Machine-learning estimates for known or invented materials.

| Compound | Symmetry | Case | Functional | Dissolution energy from the elemental solute [eV] |
|---|---|---|---|---|
| rhenium (Re) | P63/mmc | dilute Ag impurity | ML-r2SCAN meta-GGA | 1.84 |